Surrogate-model predictions

Cmc21 WP2(010) on Pmn21 Cu3PSe4(010); surrogate r²SCAN+rVV10 (remark: this method failed a lab check: work of separation); ideal work of separation (W_sep): 0.6 J/m²
NbGe₂ (10-10)/ZrTe₂ (0001) interface; surrogate r²SCAN+rVV10; ideal work of separation (W_sep): 1.1 J/m²
I-42m Cu2CdSnTe4(001) on R3m CsGeI3(11-20); surrogate r²SCAN+rVV10; ideal work of separation (W_sep): 0.2 J/m²
Pt₃Sn (111) coating on SnO (001) (litharge type); surrogate r²SCAN+rVV10 (remark: this method failed a lab check: a work of adhesion's change between two substrates); separation work: 1.5 J/m²
MgSc₂S₄ (110)/Cu₂SiS₃ (010) interface; surrogate r²SCAN+rVV10; ideal work of separation (W_sep): 0.7 J/m²
MgAu (100)/Hf₃Ge₂ (100) interface; surrogate r²SCAN+rVV10; ideal work of separation (W_sep): 3.1 J/m²
CoSi₂ (110)/W₂B (101) interface; surrogate r²SCAN+rVV10; ideal work of separation (W_sep): 4.4 J/m²
YNi₂ (111)/AuZn (111) interface; surrogate r²SCAN+rVV10; ideal work of separation (W_sep): 3.4 J/m²
AgTaF₆ (001)/Na₂HgO₂ (110) interface; surrogate r²SCAN+rVV10; ideal work of separation (W_sep): 0.6 J/m²
TaB (010)/BaS₃ (101) interface; surrogate r²SCAN+rVV10 (remark: this method failed a lab check: work of separation); ideal work of separation (W_sep): 3.1 J/m²
Nb₃Si₂ (100)/HoRh (110) interface; surrogate r²SCAN+rVV10; ideal work of separation (W_sep): 3.3 J/m²
R-3m SrCN2(01-12) on Pnnm RuAs2(010); surrogate r²SCAN+rVV10; ideal work of separation (W_sep): 0.7 J/m²
Pt₂Si (112)/Hf₂Si (101) interface; surrogate r²SCAN+rVV10; ideal work of separation (W_sep): 3.8 J/m²
Ir (001) coating on La₂SiO₅ (−101) (X1 oxyorthosilicate type); surrogate r²SCAN+rVV10 (remark: this method failed a lab check: a work of adhesion's change between two substrates); separation work: 1.3 J/m²
Mo₂N (101)/MgSe₂ (110) interface; surrogate r²SCAN+rVV10 (remark: this method failed a lab check: work of separation); ideal work of separation (W_sep): 3 J/m²
YCu₅ (11-21)/TaGe₂ (0001) interface; surrogate r²SCAN+rVV10; ideal work of separation (W_sep): 3 J/m²
I4/mcm Hf2Si(101) on P6/mmm YSi2(10-11); surrogate r²SCAN+rVV10; ideal work of separation (W_sep): 2.9 J/m²
P63/mmc Ti(0001) on P-3m1 CaZn2As2(0001); surrogate r²SCAN+rVV10 (remark: this method failed a lab check: work of separation); ideal work of separation (W_sep): 2.7 J/m²
Al (001) coating on CoSi (110) (FeSi type); surrogate r²SCAN+rVV10 (remark: this method has passed no lab check, and failed one on pairs that react); separation work: 2.4 J/m²
TiSe (10-10)/TiW (110) [bcc (110)] interface; surrogate r²SCAN+rVV10; ideal work of separation (W_sep): 2.6 J/m²
Nb₅Se₄ (110)/TiSb₂ (110) interface; surrogate r²SCAN+rVV10; ideal work of separation (W_sep): 1.1 J/m²
NiAl(110) on Ga2O3(010) (β-gallia structure); surrogate r²SCAN+rVV10 (remark: this method failed a lab check: a work of adhesion's change between two substrates); separation work: 2.8 J/m²
Ta₅B₆ (010)/Pt₂Si₃ (0001) interface; surrogate r²SCAN+rVV10; ideal work of separation (W_sep): 4.1 J/m²
K (110)/Pt₅Se₄ (001) interface; surrogate r²SCAN+rVV10; ideal work of separation (W_sep): 1.3 J/m²